Throughout this document, values are a machine-learned model's estimates of what the named functional would produce, not calculations or measurements. Some random noise has been added.

For Sc at a site normally held by N and one Ge atom in place of a host N atom side by side in orthorhombic Si2N2O, the neutral-pair binding energy expected from ML-predicted HSE06 is 1.8 eV.
For the pair binding energy (energy of the isolated neutral defects minus that of the neutral pair) of the 1NN complex of Bi occupying one W site with the Cu_i defect in bulk 2H-WSe2, ML-predicted HSE06 yields about 1.6 eV.
We consider a defect pair in GaP with Zn substituting for Ga next to the Cl_P substitutional defect (remark: all defects neutral), for which the ML-predicted HSE06 defect-pair binding energy is about 2.3 eV.
Estimated defect-pair binding energy for the Sb-on-O substitution directly beside substitutional Ni on the Zr site in ZrO2 (P21/c) (remark: all defects neutral) (ML-predicted HSE06): 4.56 eV.
In ML-predicted HSE06, the pair binding energy associated with an extra vanadium atom between lattice sites directly beside a single Fe interstitial in wurtzite GaN (remark: all defects neutral) is about 2.0 eV.
ML-predicted HSE06 predicts the pair stabilization energy (energy saved by combining two neutral defects into a neutral complex) for substitutional W on the Ti site and the La_Ti substitutional defect side by side in SrTiO3 (I4/mcm) to be 1.2 eV.
The pair binding energy (neutral charge states, negative if unbound) for a complex of the F_O substitutional defect and the Si-on-O substitution at nearest-neighbour separation in HfO2 (Pca21), according to ML-predicted HSE06, is 2.3 eV.
With the ML-predicted HSE06 functional, the pairwise binding energy for a single C atom replacing P immediately neighbouring Ba substituting for Ga in GaP (remark: all defects neutral) works out to 0.6 eV.
This section concerns Ge substituting for Sn next to substitutional Re on the Sn site in SnO2, whose neutral-state binding energy in ML-predicted HSE06 is 0.0 eV.
The defect-pair binding energy (all species neutral, positive for attraction) obtained with ML-predicted HSE06 for quartz-type GeO2 with Ca occupying one Ge site sitting right next to Sr on the Ge sublattice is 2.2 eV.
Next is Sr substituting for Be in the first coordination shell of a single Ag atom replacing Be in wurtzite BeO, where ML-predicted HSE06 puts the pairing energy (isolated neutral defects minus neutral pair, positive if bound) at 0.35 eV.
For the defect-pair binding energy of Ba on the Hf sublattice directly beside Sn at a site normally held by Hf in HfSiO4 (remark: all defects neutral), ML-predicted HSE06 yields 0.6 eV.
For reference, the ML-predicted HSE06 pair binding strength (energy by which the neutral pair lies below its separate neutral constituents) for Bi at a site normally held by Mo immediately neighbouring the S monovacancy in monolayer MoS2 is about 2.4 eV.
Entry for the Sn-on-Ca substitution and substitutional P on the Ca site side by side in CaF2 (Fm-3m): ML-predicted HSE06 pair stabilization energy (energy saved by combining two neutral defects into a neutral complex) = 1.08 eV.
For substitutional Hf on the Ga site directly beside the Ga vacancy in InGaAs2, the neutral-pair binding energy at the ML-predicted HSE06 level of theory is 1.3 eV.
Density functional theory with ML-predicted HSE06 puts the binding energy (cost of moving the two defects far apart, all species neutral) for Sb substituting for As and one vanadium atom in place of a host Ga atom in adjacent positions in the zinc-blende GaAs lattice at 0.6 eV.
